Estimates, from a fitted model

Columns: ML-estimated room-temperature thermal conductivity [W/(m K)]; ML-estimated fusion temperature [K]
SnMgAs2, 5.6 1051
Gd2Te12As7, 0.9 871
PdBr, 8 759
Bi2Pb2S7, 0.75 968
ZnSnP$_{1.2}$As$_{0.8}$, 3.3 1100
Yb$_2$Zr$_2$O$_7$, 2.5 2542
In4O3, 2.6 1060
Mg$_2$Ge$_{0.13}$Si$_{0.87}$, 4.5 1328
Tm$_2$Zr$_2$O$_7$, 1.9 2527
PdF, 31 1015
LaGaSb, 7.1 1456
KY(MoS$_4$)$_2$, 1.7 1137
BaLaAgTe3, 0.8 1433
Ge$_{0.78}$Sn$_{0.22}$, 8 807
KBeP, 12 1399
ScZr$_{0.95}$Sn$_{0.05}$S$_3$, 4.0 1789
Co$_{49}$Sm$_{25}$Zn$_{33}$, 11 1186
Ga$_{1.65}$Cu$_{0.31}$S$_{2.69}$, 3.4 1377
TmPdSb, 3.0 1775
AgCl$_2$, 0.78 536
RbAg$_5$Te$_3$, 0.19 1039
Sr$_2$ZrC$_2$F$_{16}$, 1.3 616
BeSnP$_2$, 19 1393
Hf$_3$Co$_3$Sb$_4$, 4.7 1764
Gd$_3$FeO$_6$, 3.6 2187
Ta$_{0.8407}$Cr$_{0.0443}$B$_2$, 52 3225
Cr$_{1.63}$AgSn$_{0.37}$S$_4$, 1.3 1375
Si$_{0.99}$Ge$_{0.01}$O$_2$, 5.7 1492
Sr$_2$PtO$_4$, 2.8 1906
SbF, 7.0 594
C$_{0.94}$S$_{0.06}$, 62 1555
Ca$_3$O$_7$RuZr, 2.0 2054